Surrogate-model predictions for possibly hypothetical materials (not first-principles results)

ML-r²SCAN run on hexagonal NbTi5N6 (space group P-62m) finished: predicted band gap = 0.00 eV
ML-r²SCAN run on cubic Hg (space group Fm-3m), dilute Cu solute finished: heat of solution from its element = 0.69 eV
ML-HSE run on rhombohedral Sr3GeP3 (0001) surface (space group R-3), from the bulk band edges finished: ionization energy = 3.08 eV
ML-GW (G₀W₀@HSE06) run on rhombohedral BiMg16Si7O31F (space group R3m) finished: predicted band gap = 6.53 eV
ML-r²SCAN run on rhombohedral Ag4InP10 (space group R3m) finished: bulk modulus = 68 GPa
ML-r²SCAN run on Mg2Au/GaSb(100) interface finished: interface energy = 0.47 J/m²
ML-r2SCAN, quasi-harmonic to first order run on orthorhombic TcGa3Ge7 (space group Pbam) finished: mean linear thermal expansion at 300 K by r2SCAN = 8.9 10⁻⁶/K
ML-r²SCAN run on monoclinic CaSn(AsO4)2 (space group C2/m) finished: energy of formation = -1.87 eV/atom